Estimated by a model fitted to DFT

According to ML-HSE06, the In-on-Hf substitution in the first coordination shell of one As atom in place of a host O atom in monoclinic HfO2 (remark: shallow levels aren't counted) has a location of ε(+2/+1) above the valence band edge of 2.43 eV.
At the surrogate HSE06 level, La on Sc's site next to Te on O's site in cubic Sc2O3 shows a binding energy (positive if they attract) (La_Sc(+1) + Te_O(+4) → La_Sc–Te_O(+5)) of 0.26 eV.